Surrogate-model predictions

SiO2 (space group P3221), Sc migration by the interstitial mechanism, α-quartz, charge +1 by ML-predicted HSE06 hybrid DFT => migration barrier 0.42 eV